Surrogate-model predictions

Task: estimate the surrogate r²SCAN+rVV10 result for Pm-3m LiTl(100) on Fd-3m MgIn2S4(100) (remark: this method failed a lab check: work of separation).
Answer: work of separation 1.57 J/m²

Task: estimate the surrogate r²SCAN+rVV10 result for an orthorhombic cobalt monoboride (210)/cubic indium antimonide (110) junction (remark: this method failed a lab check: work of separation).
Answer: work of separation 1.46 J/m²

Q: What does surrogate r²SCAN+rVV10 give for F-43m GaN(110) on Pnma CaZrO3(100)?
A: The work of separation is 1.81 J/m².

Q: What does surrogate r²SCAN+rVV10 give for a tetragonal Ti5Te4 (110)/L12 trinickel silicide (100) junction?
A: The work of separation is 2.51 J/m².

Q: What does surrogate r²SCAN+rVV10 give for a fluorite thorium dioxide (110)/perovskite calcium stannate (100) junction?
A: The work of separation is 1.47 J/m².

Task: estimate the surrogate r²SCAN+rVV10 result for Fm-3m K2SiF6(111) on P63mc AlN(11-20).
Answer: work of separation 0.45 J/m²

Task: estimate the surrogate r²SCAN+rVV10 result for an orthorhombic Hf3AlN (021)/hexagonal SrPd5 (10-10) junction.
Answer: work of separation 4.94 J/m²

Q: What does surrogate r²SCAN+rVV10 give for Fm-3m Ir2P(100) on Fd-3m Ge(100) (remark: this method failed a lab check: work of separation)?
A: The work of separation is 4.89 J/m².

Task: estimate the surrogate r²SCAN+rVV10 result for a cubic YIr2 (111)/hexagonal titanium (10-11) junction.
Answer: work of separation 4.49 J/m²

Q: What does surrogate r²SCAN+rVV10 give for a tetragonal manganese dioxide (100)/cubic lead selenide (100) junction?
A: The work of separation is 0.89 J/m².

Task: estimate the surrogate r²SCAN+rVV10 result for a trigonal barium zincate (01-12)/rhombohedral CuRhO2 (01-12) junction.
Answer: work of separation 1.8 J/m²

Q: What does surrogate r²SCAN+rVV10 give for a tetragonal Ba2Nb5O9 (001)/chalcopyrite magnesium germanium arsenide (110) junction (remark: this method failed a lab check: work of separation)?
A: The work of separation is 1.07 J/m².

Task: estimate the surrogate r²SCAN+rVV10 result for a hexagonal silver cobalt oxide (0001)/cubic calcium oxide (100) junction.
Answer: work of separation 1.24 J/m²

Task: estimate the surrogate r²SCAN+rVV10 result for a zinc-blende zinc telluride (110)/orthorhombic strontium zinc oxide (001) junction.
Answer: work of separation 1.17 J/m²

Q: What does surrogate r²SCAN+rVV10 give for R-3m LiPb(01-12) on Pm-3m TaIr3(111)?
A: The work of separation is 2.52 J/m².

Task: estimate the surrogate r²SCAN+rVV10 result for a β-Mo2N (001)/cubic LuRh2 (100) junction.
Answer: work of separation 3.13 J/m²

Task: estimate the surrogate r²SCAN+rVV10 result for Fm-3m TbAs(100) on I4/mcm Ta2Ni(101).
Answer: work of separation 2.77 J/m²

Task: estimate the surrogate r²SCAN+rVV10 result for a cubic TaIr3 (100)/hexagonal SrPd5 (0001) junction.
Answer: work of separation 5.49 J/m²

Q: What does surrogate r²SCAN+rVV10 give for a cubic SiGe (110)/M'-GdTaO4 (001) junction?
A: The work of separation is 1 J/m².

Q: What does surrogate r²SCAN+rVV10 give for a tetragonal NbPd3 (001)/cubic iron monosilicide (100) junction (remark: this method failed a lab check: work of separation)?
A: The work of separation is 4.62 J/m².

Task: estimate the surrogate r²SCAN+rVV10 result for a cubic TiRu (111)/hexagonal magnesium (0001) junction.
Answer: work of separation 2.95 J/m²

Task: estimate the surrogate r²SCAN+rVV10 result for P63/mmc C(0001) on Im-3m W(100).
Answer: work of separation 1.72 J/m²

Q: What does surrogate r²SCAN+rVV10 give for aluminum (001) on sodium oxide (110) (remark: this method failed a lab check: a work of adhesion's change between two substrates)?
A: The work of separation is 1.52 J/m².

Q: What does surrogate r²SCAN+rVV10 give for Im-3m W(100) on Fm-3m ZrO2(111) (remark: this method failed a lab check: work of separation)?
A: The work of separation is 2.68 J/m².

Task: estimate the surrogate r²SCAN+rVV10 result for an orthorhombic InGaN2 (010) [wurtzite (10-10)]/tetragonal calcium peroxide (001) junction.
Answer: work of separation 1.01 J/m²

Task: estimate the surrogate r²SCAN+rVV10 result for a cubic iridium (111)/layered antiperovskite Na4OI2 (001) junction (remark: this method failed a lab check: work of separation).
Answer: work of separation 0.64 J/m²

Q: What does surrogate r²SCAN+rVV10 give for a CrB-type nickel monoboride (010)/rock-salt sodium hydride (100) junction (remark: this method failed a lab check: work of separation)?
A: The work of separation is 0.87 J/m².

Q: What does surrogate r²SCAN+rVV10 give for a tetragonal copper dialuminide (101)/β-FeSi2 (110) junction (remark: this method failed a lab check: work of separation)?
A: The work of separation is 2.91 J/m².

Task: estimate the surrogate r²SCAN+rVV10 result for P63/mmc Ho(10-11) on P4/mmm NbRu(101).
Answer: work of separation 3.41 J/m²

Task: estimate the surrogate r²SCAN+rVV10 result for a tetragonal pentatungsten trisilicide (110)/silica (100) (P4_12_12) junction (remark: this method failed a lab check: work of separation).
Answer: work of separation 2.48 J/m²

Task: estimate the surrogate r²SCAN+rVV10 result for a tetragonal PdHg (101)/orthorhombic Sr3P4 (010) junction (remark: this method failed a lab check: work of separation).
Answer: work of separation 1.09 J/m²

Q: What does surrogate r²SCAN+rVV10 give for Ibam SiSe2(010) on Pnma YF3(010)?
A: The work of separation is 0.23 J/m².